Machine-learning estimates, not calculations

Compound & Theory & Remark & Work of separation [J m⁻²] \\
\hline
ScS(100)/BaTe(100) junction & ML-estimated r2SCAN+rVV10 & this method failed a lab check: work of separation & 0.35 \\
VSi-terminated A15-type V3Si(001)/Ta(110) interface & ML-estimated r2SCAN+rVV10 & this method has passed no lab check, and failed one on pairs that react & 4.9 \\
Sr2TiO4(001)/ZrGeTe4(010) junction & ML-estimated r2SCAN+rVV10 & - & 0.32 \\
FeCo(110)/BaSnO3(100) junction & ML-estimated r2SCAN+rVV10 & this method failed a lab check: work of separation & 1.96 \\
SrSe(100)/Zn2SnO4(001) [spinel (100)] junction & ML-estimated r2SCAN+rVV10 & - & 1.22 \\
PtCoO2(0001)/SrTiN2(001) junction & ML-estimated r2SCAN+rVV10 & this method failed a lab check: work of separation & 2.51 \\
LaH2(111)/TiSe(10-10) junction & ML-estimated r2SCAN+rVV10 & - & 1.21 \\
TiSi(001)/BaF2(111) junction & ML-estimated r2SCAN+rVV10 & this method failed a lab check: work of separation & 1 \\